Rough figures, taken from calculations and perturbed at random

When the complex formed by Ga replacing Al and Ti replacing Al (GaAl–TiAl) in AlN (aluminum nitride) is calculated with approximate HSE06, the binding energy for (Ga_Al-Ti_Al)^• formed from Ga_Al^× + Ti_Al^• (positive if bound) is -0.07 eV. When the complex formed by Hf replacing La and an O vacancy (HfLa–VO) in hexagonal lanthanum(III) oxide in P-3m1 is calculated with approximate HSE06, the transition level ε(2+/+) measured from the VBM is 3.52 eV. We ran approximate HSE06 on N on O's site next to N on O's site in ZrSiO4 in I41/amd and found that its binding energy for (N_O-N_O)^• formed from N_O^× + N_O^• (positive if bound) is 2.77 eV. When the complex formed by Al replacing Ga and Fe replacing Ga (AlGa–FeGa) in β-gallia in C2/m is calculated with approximate HSE06, the binding energy for (Al_Ga-Fe_Ga)^• formed from Al_Ga^× + Fe_Ga^• (positive if bound) is 0.51 eV. When a tellurium divacancy (VTe–VTe) in CdTe (cadmium telluride) is calculated with approximate HSE06, the transition level ε(4+/2+) measured down from the CBM is 1.38 eV. We ran approximate HSE06 on the complex formed by Nb replacing Ti and Y replacing Ti (NbTi–YTi) in anatase (titania) (remark: the host may rearrange around Nb_Ti–Y_Ti(+2); the host may rearrange around Y_Ti(+1)) and found that its binding energy for (Nb_Ti-Y_Ti)^•• formed from Nb_Ti^• + Y_Ti^• (positive if bound) is 0.07 eV. We ran approximate HSE06 on the complex formed by Mg replacing Zn and an O vacancy (MgZn–VO) in InGaZnO4 (IGZO) in P2/m (chemically ordered alloy) and found that its binding energy for neutral defects (positive if bound) is -0.05 eV. When the complex formed by Sb replacing Sn and Sb replacing Sn (SbSn–SbSn) in rutile stannic oxide in P4_2/mnm is calculated with approximate HSE06, the binding energy for Fermi level at the valence band maximum (positive if bound) is -0.03 eV. We ran approximate r2SCAN on Cl_i diffusion in hexagonal boron nitride in P6_3/mmc (q = +1) (remark: The lowest form's or the saddle's largest moves, in the smaller cell and then in HSE06, add up to over 0.8 Å, so HSE06's value is less sure) and found that its (0 0 1) in-plane migration barrier is 0.14 eV. We ran approximate r2SCAN on V_Co-mediated Ta_Co diffusion in hcp cobalt in P6_3/mmc and found that its 3D migration barrier is 0.56 eV. When the complex formed by substitutional C and substitutional In (CSi–InSi) in Si (silicon) is calculated with approximate HSE06, the binding energy for (C_Si-In_Si)′ formed from C_Si^× + In_Si′ (positive if bound) is 0.74 eV. When the complex formed by Ba replacing Hf and Nb replacing Hf (BaHf–NbHf) in monoclinic hafnium dioxide is calculated with approximate HSE06 (remark: the host may rearrange around Ba_Hf–Nb_Hf(+2); a lower state of Ba_Hf–Nb_Hf(+2) may be missing; the host may rearrange around Ba_Hf(+1); a lower state of Ba_Hf(+1) may be missing), the binding energy for (Ba_Hf-Nb_Hf)^•• formed from Ba_Hf^• + Nb_Hf^• (positive if bound) is -0.04 eV. We ran approximate HSE06 on Na on Sn's site next to Na on Sn's site in α-SnO in P4/nmm and found that its binding energy for Fermi level at the conduction band minimum (positive if bound) is -0.25 eV. When O vacancy in alpha-Al2O3 in R-3c is calculated with approximate HSE06, the transition level ε(+/0) measured from the VBM is 4.06 eV. When S migration by the vacancy mechanism in GeO2 in P3121 (α-quartz, on O's site, paired with a vacancy of O, charge +2) is calculated with approximate r2SCAN, the migration energy barrier along the [0 0 1] direction is 2.62 eV. We ran approximate HSE06 on Sr on Zr's site next to Y on Zr's site in monoclinic ZrO2 in P21/c (remark: the host may rearrange around Sr_Zr–Y_Zr(0); the host may rearrange around Sr_Zr(0)) and found that its binding energy for (Sr_Zr-Y_Zr)^× formed from Sr_Zr^× + Y_Zr^× (positive if bound) is 0.91 eV.